Learned estimates of DFT results:

1. rubidium cadmium chloride (RbCd2Cl5) (space group No. 63): ML-r2SCAN+rVV10 electron effective mass 0.43 mₑ
2. CdS (0001) with an AuGa2 overlayer: ML-r²SCAN interface energy E_int 0.35 J m⁻²
3. non-crystalline 64SiO2·21TiO2·15ZnO: ML-r²SCAN (remark: a learned potential made the glass) DC dielectric constant 6.60
4. monolayer HfSe2 in contact with Ni (111): ML-r2SCAN+rVV10 rigid work of separation 1.13 J m⁻²
5. silver beryllium indium selenide (AgBe2InSe4) (space group No. 8), neutral silver-site vacancy, silver chemical potential at its upper limit: ML-r2SCAN+rVV10 energy of formation 0.27 eV
6. Sb2S3 (100)/AlInP2 (100) [zincblende (110)] interface: ML-r2SCAN+rVV10 (remark: this method failed a lab check) work of separation 0.50 J m⁻²
7. amorphous B0.7Nb0.3O1.8 on monolayer MoS2: ML-r2SCAN with hybrid band edges (remark: a learned potential made the glass; this method failed a lab check) conduction band offset (B0.7Nb0.3O1.8 relative to MoS2) 1.15 eV
8. niobium gallium carbide (11-20) surface (space group No. 194): ML-BEEF-vdW, on RPBE's structures adsorption energy ΔE_Cl calculated with the BEEF-vdW functional -2.36 eV
9. S2IrO6 (space group P-31m), (21-30) surface: ML-r²SCAN E_vac − E_VBM 6.02 eV
10. Sc2O3 (space group Ia-3), Al on Sc's site: ML-r2SCAN with HSE06 band edges (remark: further charges may be stable) charge-state transition level (+/0) referenced to the VBM 0.65 eV
11. Hf-Zn-Ir-Rh compound Hf4Zn4Ir3Rh3 (space group No. 12): ML-r²SCAN compression modulus 184 GPa
12. Mg6Cu6Zn (space group P6/mmm): ML-r²SCAN predicted electronic band gap 0.00 eV
13. non-crystalline B0.71Ba0.15Si0.14O1.069N0.284: ML-r2SCAN with HSE06's shift (remark: a learned potential made the glass; this method failed a lab check) predicted optical gap E_opt from Tauc extrapolation 5.38 eV
14. calcium titanium nickel oxide (CaTi4Ni3O12) (space group No. 44): ML-r²SCAN shear modulus 80 GPa
15. Sr2CuO2Br (space group No. 166), bromine-site vacancy: ML-r2SCAN with HSE06 band edges (remark: further charges may be stable) charge-state transition level (+/0) referenced to the VBM 2.81 eV
16. H-terminated diamond (111) with a Sr5Ge3 overlayer: ML-r2SCAN with HSE06 band edges (remark: this method failed a lab check) E_c − E_F at the interface 3.35 eV